# Surrogate-model predictions for possibly hypothetical materials

ML-r2SCAN predicts that Pa3VZn4 in Pmmm, no. 47 has a slope of ln(magnetic moment) vs. ln(volume) of 2.9.
ML-r2SCAN+U gives CaMoO4 (calcium molybdate) in C2/m, no. 12 a slope of ln(magnetic moment) vs. ln(volume) of 0.1.
ML-r2SCAN+U gives Ba2VO(MnO4)2 in Cc, no. 9 a slope of ln(magnetic moment) vs. ln(volume) of 0.2.
ML-r2SCAN+U gives Re2MnSbO6 in P21/m, no. 11 a slope of ln(magnetic moment) vs. ln(volume) of 0.2.
ML-r2SCAN predicts that Y2RhRuIn in Imm2, no. 44 has a slope of ln(magnetic moment) vs. ln(volume) of 4.1.
ML-r2SCAN predicts that TiIrMg in Cmcm, no. 63 has a slope of ln(magnetic moment) vs. ln(volume) of 2.5.
ML-r2SCAN gives Y7LuNiGe9Ir7 in R3, no. 146 a slope of ln(magnetic moment) vs. ln(volume) of 2.1.
ML-r2SCAN predicts that PaScCo2Ga in Imm2, no. 44 has a slope of ln(magnetic moment) vs. ln(volume) of 4.9.
ML-r2SCAN gives V3NiIr4 in Cmmm, no. 65 a slope of ln(magnetic moment) vs. ln(volume) of 7.5.
ML-r2SCAN gives YZn2Ni9As2P2 in P-3m1, no. 164 a slope of ln(magnetic moment) vs. ln(volume) of 3.9.
ML-r2SCAN predicts that ScRuAl in Imma, no. 74 has a slope of ln(magnetic moment) vs. ln(volume) of 3.4.
ML-r2SCAN+U gives BCr(AsO4)2 in P-3m1 a slope of ln(magnetic moment) vs. ln(volume) of 0.1.
ML-r2SCAN predicts that In2Co7Ge4 in C2/m, no. 12 has a slope of ln(magnetic moment) vs. ln(volume) of 2.4.
ML-r2SCAN predicts that TiMnIn6Ni12Ir in P4/mmm, no. 123 has a slope of ln(magnetic moment) vs. ln(volume) of 0.7.
ML-r2SCAN+U predicts that PbGa2VO6 in C2/c, no. 15 has a slope of ln(magnetic moment) vs. ln(volume) of 0.2.
ML-r2SCAN gives TiCu5 in Cmmm, no. 65 a slope of ln(magnetic moment) vs. ln(volume) of 4.0.
ML-r2SCAN gives Hf2Mn4Al3C3 in C2/c a slope of ln(magnetic moment) vs. ln(volume) of 2.2.
ML-r2SCAN predicts that ScGa5Fe8Rh3 in Pm, no. 6 has a slope of ln(magnetic moment) vs. ln(volume) of 0.8.
ML-r2SCAN predicts that Hf3Ni2Cu3 in P-62m, no. 189 has a slope of ln(magnetic moment) vs. ln(volume) of 2.4.
ML-r2SCAN gives Ti3MoN5 in Cm, no. 8 a slope of ln(magnetic moment) vs. ln(volume) of 3.1.
ML-r2SCAN+U predicts that Ca2VSbO6 in P21/m, no. 11 has a slope of ln(magnetic moment) vs. ln(volume) of 0.2.
ML-r2SCAN gives Cu9Zn2Si in P4/mmm, no. 123 a slope of ln(magnetic moment) vs. ln(volume) of 1.1.
ML-r2SCAN gives MgIn4FeNi in R-3m, no. 166 a slope of ln(magnetic moment) vs. ln(volume) of 0.7.
ML-r2SCAN predicts that ScCr3ReNi4 in Fmm2 has a slope of ln(magnetic moment) vs. ln(volume) of 2.1.